The numbers that follow are not calculations or measurements: all are machine-learned estimates of what the specified method would give. Some random noise has been added.

For reference, the surrogate DFT-r2SCAN interface segregation energy for a substitutional P atom located at the Si (111)/W<sub>5</sub>Si<sub>3</sub> (W5Si3 type) boundary (remark: an idealized interface) is about -1.7 eV.
We report the surrogate DFT-r2SCAN bulk-to-interface transfer energy (dopant energy at the best interface site minus that in the semiconductor) for an interstitial Na atom in the interfacial region of a-Zr<sub>0.9</sub>Al<sub>0.1</sub>O<sub>1.95</sub>/Si (100) (remark: an idealized interface; a learned potential made the glass) as about -3.2 eV.
Property: segregation energy per dopant atom; system: a substitutional Ge atom at an interface site in the YB<sub>12</sub>/Si (110) stack (remark: an idealized interface); surrogate DFT-r2SCAN value: 0.08 eV.
The surrogate DFT-r2SCAN data give the solute segregation energy (energy with the dopant at its preferred interface site less that with it in the semiconductor) for a single Li interstitial at the interface between Ru and Ge (110) (remark: an idealized interface) as -1.0 eV.
Our surrogate DFT-r2SCAN estimate of the dopant segregation energy (positive if the dopant prefers the semiconductor interior to every interface site) for interstitial O located at the Si (110)/Nb<sub>3</sub>Ga<sub>2</sub> boundary (remark: an idealized interface) is -0.5 eV.
The best-site segregation energy (interface minus semiconductor interior) obtained with surrogate DFT-r2SCAN for an interstitial F atom at the interface of Si (100) with an overlayer of Ti<sub>2</sub>Pd<sub>3</sub> (relaxed from COD 1522188) (remark: an idealized interface) is about -1.8 eV.
